Machine-learning estimates, not calculations

Compound; Method; Remark; Work of separation W_sep [J/m2]
ScPt3 (110) on Pt2Si3 (0001); estimated r²SCAN+rVV10; -; 4.12
NbAs (103) on Ta2C (0001); estimated r²SCAN+rVV10; -; 3.84
OsSb2 (110) on Ca3PN (100); estimated r²SCAN+rVV10; -; 1.54
FeCo (110) on BaBiO3 (111); estimated r²SCAN+rVV10; this method failed a lab check: work of separation; 2.81
Im-3m Na(110) on Pm-3m MgAu(100); estimated r²SCAN+rVV10; -; 1.58
SbI3 (0001) on Li3As (10-10); estimated r²SCAN+rVV10; -; 0.41
Re (0001) on Au (111); estimated r²SCAN+rVV10; -; 3.28
TlInS2 (0001) on monoclinic HfO2 (10-1); estimated r²SCAN+rVV10; -; 0.33
Ba3SiO5 (001) on Rb2TeCl6 (100); estimated r²SCAN+rVV10; -; 0.42
ZrGe (110) on ZnO (10-10); estimated r²SCAN+rVV10; this method failed a lab check: work of separation; 1.76
Nb3Au (111) on PbS (111); estimated r²SCAN+rVV10; this method failed a lab check: work of separation; 2.45
HoHg (100) on Sb2AsS2 (20-1); estimated r²SCAN+rVV10; this method failed a lab check: work of separation; 2.65